Surrogate-model predictions

Pnma Cr3C(010) on I4/mmm In(101)
functional: surrogate r2SCAN+rVV10
ideal work of separation: 3.25 J/m^2

Fm-3m YP(100) on I4/mmm Ba2ZnN2(001)
functional: surrogate r2SCAN+rVV10
remark: this method failed a lab check: work of separation
ideal work of separation: 1.65 J/m^2

Pca21 PtGeSe(010) on P-3m1 SrMg2As2(10-11)
functional: surrogate r2SCAN+rVV10
ideal work of separation: 0.6 J/m^2

P6/mmm BaAg5(0001) on P42/mnm RuIn3(001)
functional: surrogate r2SCAN+rVV10
remark: this method failed a lab check: work of separation
ideal work of separation: 1.7 J/m^2

Ir₃Ge₇ (110)/NaH (100)
functional: surrogate r2SCAN+rVV10
remark: this method failed a lab check: work of separation
ideal work of separation: 0.9 J/m^2

P-3m1 BaMg2Sb2(0001) on P63/mmc MoTe2(0001)
functional: surrogate r2SCAN+rVV10
ideal work of separation: 0.39 J/m^2

I4/mmm Pa(101) on C2/m PaOBr3(10-1)
functional: surrogate r2SCAN+rVV10
remark: this method failed a lab check: work of separation
ideal work of separation: 0.91 J/m^2

IrO₂ (110)/CoPt (100)
functional: surrogate r2SCAN+rVV10
ideal work of separation: 2.75 J/m^2

P42/mnm ZnF2(100) on Fm-3m NaBr(100)
functional: surrogate r2SCAN+rVV10
ideal work of separation: 0.36 J/m^2

Ni₂Si (001)/LaNi₂ (110)
functional: surrogate r2SCAN+rVV10
ideal work of separation: 4.01 J/m^2

C2/m Pt3Si(11-1) on Pnnm OsAs2(010)
functional: surrogate r2SCAN+rVV10
remark: this method failed a lab check: work of separation
ideal work of separation: 2.47 J/m^2

Cu₃Al (100)/triclinic HfZrO₄ (101) [baddeleyite (-101)]
functional: surrogate r2SCAN+rVV10
remark: this method failed a lab check: work of separation
ideal work of separation: 1.39 J/m^2